Estimated by a model fitted to DFT

1. hafnium(IV) silicate (HfSiO4) [No. 141], nitrogen hopping between interstitial positions, zircon-type, charge state +1: ML-estimated DFT-r2SCAN migration barrier 1.87 eV
2. lithium metatantalate (LiTaO3) [No. 161], iron hopping between interstitial positions, rhombohedral, charge state +3: ML-predicted DFT-HSE06 migration barrier 2.27 eV
3. magnesium monoxide (MgO) [No. 225], cadmium hopping between interstitial positions, rock-salt, charge state +2: estimated DFT-HSE06 migration barrier 0.95 eV
4. Ir [Fm-3m], H migration by the vacancy mechanism, fcc, on Ir's site, paired with a vacancy of Ir: ML-DFT-r2SCAN migration barrier 1.01 eV
5. zirconium(IV) oxide (ZrO2) [No. 137], titanium hopping between interstitial positions, tetragonal, charge state +2: surrogate DFT-r2SCAN migration barrier 2.12 eV
6. GaAs [F-43m], Ba migration by the vacancy mechanism, zinc-blende, on Ga's site, paired with a vacancy of Ga, charge -4: ML-DFT-r2SCAN migration barrier 2.49 eV
7. germanium (Ge) [No. 227], germanium-vacancy-assisted migration of germanium-site cadmium, diamond-cubic, charge state -1: ML-estimated DFT-HSE06 migration barrier 1.11 eV
8. yttrium(III) fluoride (YF3) [No. 62], nickel hopping between interstitial positions, orthorhombic, charge state +1: ML-DFT-r2SCAN migration barrier 1.24 eV